Estimates for ideal, clean interfaces

surrogate r²SCAN+rVV10 gives a Pa3̄ PtP₂ (100)/Fd3̄m MgAl₂O₄ (100) junction an interface separation energy of 1.92 J m⁻².

surrogate r²SCAN+rVV10 predicts that a Pnma PtGe (011)/Cmcm YGe₃ (010) junction has an interface separation energy of 2.34 J m⁻².

surrogate r²SCAN+rVV10 gives Pnma Ir2Si(010) on I41/a SrMoO4(001) (remark: this method failed a lab check: work of separation) an interface separation energy of 0.69 J m⁻².

surrogate r²SCAN+rVV10 predicts that the Cu (111)–Sn-terminated SrSnO₃ (010) interface (remark: this method failed a lab check: a work of adhesion's change between two substrates) has a work of interfacial separation per unit area of 1.59 J m⁻².

surrogate r²SCAN+rVV10 gives a Pm3̄m Na₃OCl (100)/Fm3̄m Rb₂PtCl₆ (100) junction an interface separation energy of 0.38 J m⁻².

surrogate r²SCAN+rVV10 predicts that an I4̄2m Ag₂BaGeS₄ (001)/R3̄m AgInO₂ (011̄2) junction has an interface separation energy of 0.79 J m⁻².

surrogate r²SCAN+rVV10 gives a P6₃/mmc Ta₂GaC (0001)/P4/nmm CaHBr (001) junction (remark: this method failed a lab check: work of separation) an interface separation energy of 0.32 J m⁻².

surrogate r²SCAN+rVV10 gives a Fm3̄m Ir (111)/P2/c GdTaO₄ (010) junction (remark: this method failed a lab check: work of separation) an interface separation energy of 1.04 J m⁻².

surrogate r²SCAN+rVV10 gives a R3̄m As (0001)/P6₃/mmc WS₂ (0001) junction (remark: this method failed a lab check: work of separation) an interface separation energy of 0.32 J m⁻².

surrogate r²SCAN+rVV10 predicts that the RuAl (110)–CaMoO₄ (001) interface (remark: this method failed a lab check: a work of adhesion's change between two substrates) has a work of interfacial separation per unit area of 1.21 J m⁻².

surrogate r²SCAN+rVV10 gives the Ga (010)–ReB₂ (112̄0) interface (remark: this method has passed no lab check, and failed one on pairs that react) a work of interfacial separation per unit area of 3.13 J m⁻².

surrogate r²SCAN+rVV10 gives P4/mmm TiAl(101) on P63/mmc Ru(0001) an interface separation energy of 4.94 J m⁻².